Estimated by a model fitted to DFT

Task: estimate the estimated DFT-HSE06 result for manganese at an interstitial site adjacent to indium replacing gallium in wurtzite GaN (P6<sub>3</sub>mc, hexagonal) (remark: shallow levels aren't counted).
Answer: E<sub>c</sub> − ε(1+/0) 0.89 eV

Q: What does ML-DFT-HSE06 give for Be on Al's site next to Zn on Al's site in α-Al2O3 (R-3c) (remark: shallow levels aren't counted)?
A: The E<sub>c</sub> − ε(1+/0) is 7.35 eV.

Task: estimate the surrogate DFT-HSE06 result for O on C's site next to interstitial Li in 4H-SiC (P63mc) (remark: shallow levels aren't counted).
Answer: E<sub>c</sub> − ε(0/1−) 0.03 eV